Estimated by a model fitted to DFT

formula	symmetry	case	functional	remark	result
o-hafnium dioxide	Pca21	complex of an indium substitutional on hafnium and a titanium substitutional on hafnium	ML-HSE06	-	binding energy (positive if they attract) (In_Hf(-1) + Ti_Hf(-1) → In_Hf–Ti_Hf(-2)) -0.1 eV
4H-carborundum	P63mc	vacancy-mediated fluorine diffusion on the silicon sublattice, charge state -1	surrogate r2SCAN	-	migration barrier 6.01 eV
diamond cubic Si	Fd-3m	Cl on Si's site next to interstitial K	ML-predicted HSE06	shallow levels aren't counted	transition level above valence band (+2/+1) 0.49 eV
aluminium nitride	-	complex of a zirconium substitutional on aluminum and oxygen at an interstitial site	ML-estimated HSE06	-	binding energy (positive if they attract) (between neutral defects) 2.38 eV